Crystal	Symmetry	Method	Estimated bandgap energy [eV]
triclinic Cu1 In4 Pt3 Sr2	P1, No. 1	ML-DFT (r2SCAN)	0.00
monoclinic Cu1 F7 Hg1	C2/c, No. 15	ML-DFT (r2SCAN)	0.60
cubic Al1 Co1 Ir1 V1	F$\bar{4}$3m, No. 216	ML-DFT (r2SCAN)	0.00
orthorhombic In4 Mg1 Sr1	Immm, No. 71	ML-DFT (r2SCAN)	0.00
trigonal I24 Mn13 Sn2	P$\bar{3}$, No. 147	ML-r2SCAN+U+rVV10	1.83
Ti5Co8Rh2In5	R-3m	ML-DFT (r2SCAN)	0.00
monoclinic Cr1 Nb1 Te4	C2/m, No. 12	ML-r2SCAN+rVV10	0.00
trigonal In1 Ir1 Lu1 O6	P$\bar{3}$1c, No. 163	ML-DFT (r2SCAN)	0.54